monoclinic GeHg2Rb6S8Zn3 in Pc, monoclinic by ML-r2SCAN+rVV10 shifted to the HSE06 gap -> optical constant n at 589 nm 2.32
Sr3P4O13 in C2/c by ML-r2SCAN shifted to the HSE06 gap -> optical constant n at 589 nm 1.62